## BaRaTe2 (P4/mmm)
ML-r2SCAN+rVV10 results
remark: without LO-TO splitting
highest optical phonon frequency at Γ: 107 cm⁻¹

## trigonal Sc6Al2SiO14 (P3, #143)
ML-r2SCAN+rVV10 results
shear modulus of elasticity: 81 GPa

## tetragonal Ge2Au (I4/mmm, #139), neutral vacant Au site (Vac_Au), Au-rich
ML-r2SCAN meta-GGA results
E_form: 0.66 eV

## trigonal TbReFe (P3m1, #156), (10-11) slab
ML-r2SCAN meta-GGA results
surface formation energy: 1.79 J m-2

## monoclinic Al2TeSe4 (C2/m, #12), neutral vacant Se site (Vac_Se), Se-rich
ML-r2SCAN meta-GGA results
E_form: 1.76 eV

## Mg2Si (110) on TaC (100)
ML-r2SCAN+rVV10 results
remark: this method failed a lab check
ideal work of separation: 1.36 J m-2

## Ge (110) with a NiAs2 overlayer
ML-r2SCAN with HSE06 band edges results
remark: this method failed a lab check
φ_Bn: 0.59 eV

## hexagonal Sr2(NO3)(OH)3 (P-62m, #189), Y substitutional on Sr (Y_Sr)
ML-HSE06 hybrid DFT results
remark: further charges may be stable
(+1/0) defect level above the top of the valence band: 3.91 eV

## SiO2 with an Au3Cr metal gate
ML-r2SCAN meta-GGA results
remark: a learned potential made the glass; this method failed a lab check
effective work function (EWF): 4.51 eV

## monoclinic LaHf2Ir2 (C2/m, #12), (20-1) slab
ML-RPBE results
RPBE-calculated hydrogen adsorption energy ΔE_H*: -0.58 eV

## Ba2Zn3As2O2 (I4/mmm)
ML-r2SCAN meta-GGA results
estimated electronic band gap: 0.53 eV

## orthorhombic PbNi3P7 (Imm2, #44)
ML-r2SCAN meta-GGA results
estimated electronic band gap: 0.00 eV